# Neural-network predictions for materials that may not exist (not first-principles results)

ML-r2SCAN meta-GGA run on amorphous Ca-Pd-Zr-Ti (22 at.% Pd, 20 at.% Zr and 5 at.% Ti, balance Ca) (remark: a learned potential made the glass; the modulus is about 15% above a fully relaxed glass's) finished: tensile modulus = 28.3 GPa
ML-r2SCAN meta-GGA run on orthorhombic Mn4Co4Ir4SnAl3 (Cmmm), neutral Co vacancy (VCo), Co-rich finished: ΔE_f = 0.90 eV
ML-r2SCAN with HSE06 band edges run on monoclinic YSc3O6 (P21/m), interstitial Ca atom (Ca_i), in the growth that favours it most (remark: further charges may be stable) finished: energy of defect formation with the Fermi level at the gap centre = 1.05 eV
ML-HSE06 hybrid DFT run on rhombohedral CsPaF6 (R-3), (0001) facet, from the bulk band edges finished: E_vac − E_VBM = 10.18 eV
ML-HSE06 hybrid DFT run on rhombohedral Ba4CuZnTe2O12 (R-3m) finished: predicted band-gap energy = 2.72 eV
ML-r2SCAN+rVV10 run on YGeIrW (Pm-3n) finished: G = 66 GPa
ML-HSE06 hybrid DFT run on rhombohedral CaZnCu2Bi2 (R-3m) finished: predicted band-gap energy = 0.00 eV
ML-r2SCAN+rVV10 run on orthorhombic Zr2Se(100)/cubic GaN(110) (remark: this method failed a lab check) finished: ideal work of separation = 2.12 J/m^2
ML-HSE06 hybrid DFT run on Na2TaMnO4 (P-1) finished: predicted band-gap energy = 1.94 eV
ML-HSE06 + spin-orbit coupling run on junction between ZnxCd1−xSe (x = 0.5625) and InP (substrate: GaAs(001)) (remark: this method failed a lab check) finished: valence band step from InP to Zn0.5625Cd0.4375Se = -0.41 eV
ML-r2SCAN+rVV10 on a learned potential's paths run on monoclinic CsLiZnSe2 (Cm), Li hopping between interstitial positions, ion charge: 1, path: the easiest finished: diffusion barrier = 0.31 eV
an ML model of a dielectric-dependent hybrid + spin-orbit coupling run on junction between LaScO3 and BaxPb1−xZrO3 (x = 0.5) (substrate: KTaO3(001)) (remark: this method failed a lab check) finished: conduction band step from LaScO3 to Ba0.5Pb0.5ZrO3 = -1.67 eV
ML-r2SCAN+rVV10 run on orthorhombic Ba2MgSe3 (Fddd) finished: predicted band-gap energy = 2.32 eV
ML-r2SCAN+rVV10 with HSE06 band edges run on Au(111) deposited on berlinite-structured AlPO4(10−12) finished: barrier height Φ_Bn = 3.43 eV
ML-r2SCAN meta-GGA run on cubic Pt (Fm-3m), isolated Sc impurity finished: solution enthalpy referenced to the pure solute element = -4.37 eV
ML-r2SCAN meta-GGA run on amorphous magnesium aluminum silicon titanium oxide (Mg0.48Al0.32Si0.13Ti0.07O1.36) (remark: a learned potential made the glass) finished: predicted band gap including tail states = 3.55 eV